Source of all values: a machine-learned model estimating the named method's output, not calculations or measurements. Some random noise has been added.

Property: segregation energy (energy change on moving the dopant from inside the semiconductor to its most stable interface site); system: NbGe2 on Ge(110) with interstitial Na at the interface (remark: an idealized interface); surrogate r2SCAN value: about -1.60 eV.
The value we adopt for the surrogate HSE06 binding energy (drop in energy from two distant neutral defects to one neutral pair) of Hf substituting for Ge as a nearest neighbour of Se on the Ge sublattice in Ge (Fd-3m) is about 1.71 eV.
For one Ge atom in place of a host Si atom in the interfacial region of amorphous HfO2/Si(001) (remark: an idealized interface; a learned potential made the glass), the surrogate r2SCAN interfacial segregation energy (energy at the preferred interface site, taking the semiconductor interior as zero) is 0.16 eV.
For reference, the surrogate r2SCAN bulk-to-interface transfer energy (dopant energy at the best interface site minus that in the semiconductor) for Al occupying one Si site at the junction of LaRh3 and Si(111) (remark: an idealized interface) is -1.51 eV.
For the nearest-neighbour pair of Ba at a site normally held by Ge and Pt substituting for Ge in Ge (Fd-3m) (remark: all defects neutral), the surrogate HSE06 defect-defect binding energy is 1.6 eV.
The pair binding energy (energy of the isolated neutral defects minus that of the neutral pair) that surrogate HSE06 assigns to O at an interstitial site in the first coordination shell of Se substituting for N in bulk hexagonal BN is about 5.1 eV.
According to surrogate r2SCAN, the best-site segregation energy for the amorphous In0.9P0.1O1.6/Si(001) interface with one Bi atom in place of a host Si atom (remark: an idealized interface; a learned potential made the glass) equals about -0.5 eV.
The energy of segregation (dopant at the optimal interface site minus dopant in the semiconductor) that surrogate r2SCAN assigns to the W interstitial at an interface site in the amorphous Ga2O3/Ge(001) stack (remark: an idealized interface; a learned potential made the glass) is about -2.32 eV.
When the Mo_i defect at the junction of YNi (relaxed from COD 2106095) and Ge(110) (remark: an idealized interface) is treated with surrogate r2SCAN, the segregation energy (negative when the best interface site is more stable than a site inside the semiconductor) is -3.0 eV.
If you need the interfacial work of separation (both surfaces relaxed, impurity retained by the one that binds it more strongly) for Ir(111) on tetragonal zirconia-type HfO2(101) with an amount of Cl equivalent to 0.43 ML where the two meet (remark: this method failed a lab check: a work of adhesion's change between two substrates), surrogate r2SCAN+rVV10 gives 0.50 J/m².
The surrogate r2SCAN+rVV10 data give the relaxed separation energy per unit area for the Au(001)/TaN-ended Ta2N(10-11) (ε-Fe2N structure) interface with 8.5e14 Ti atoms per square centimetre (remark: this method has passed no lab check, and failed one on pairs that react) as 4.7 J/m2.
Here the pair stabilization energy (energy saved by combining two neutral defects into a neutral complex) for one F atom in place of a host Ge atom in the first coordination shell of substitutional Ru on the Ge site in Ge is given by surrogate HSE06 as 1.5 eV.
The entry for the 1NN complex of Se at a site normally held by O with the O vacancy in rutile SnO2 (remark: all defects neutral) records the surrogate HSE06 defect-pair binding energy as 0.83 eV.
Turning to the Zr_i defect trapped by the dopant-decorated vacancy N4V in germanium (remark: all defects neutral), the surrogate HSE06 stepwise interstitial binding energy amounts to about 3.1 eV.
